Crystal & Space group & Case & Functional & Remark & Result \\
\hline
rhombohedral copper metastannate (CuSnO3) & #148 & Cu vacancy migration, ion charge: 1, path: the easiest & ML-HSE06 on a learned potential's paths & - & migration barrier 1.92 eV \\
I4/mcm SrS2(100) on R-3m CuGaO2(01-12) & - & - & ML-r2SCAN+rVV10 with HSE06 band edges & - & valence offset (film less substrate) 0.91 eV \\
amorphous Si15As10Te75 & - & - & ML-r2SCAN+D3 & a learned potential made the glass & estimated gap without tail states 1.07 eV \\
ML MoSSe (S side down) in contact with Al (111) & - & - & ML-r2SCAN+rVV10 & - & unrelaxed work of separation 0.47 J/m² \\
trigonal Ba5Ru4O15 & #165 & - & ML-HSE06 & - & estimated band gap 2.26 eV \\
monolayer GeS on Ta(110) & - & - & ML-r2SCAN+rVV10 with HSE06 band edges & this method failed a lab check & electron barrier 1.22 eV \\
cubic FrRb3Tb4O8 & #217 & - & ML-HSE06 & 4f levels left out & estimated band gap 4.33 eV \\
tetragonal germanium disulphide (GeS2) & #137 & substitutional P impurity at the S site & ML-r2SCAN+rVV10 with HSE06 band edges & further charges may be stable & transition level above valence band (+1/0) 1.08 eV \\